Within ML-HSE06, monoclinic Na$_{2}$Ga$_{2}$SeS$_{2}$ in C2/m, No. 12 is found to have a predicted band gap of 2.6 eV.
Within ML-HSE06, cubic TbNiBi in F-43m, No. 216 (remark: 4f levels left out) is found to have a predicted band gap of 0.4 eV.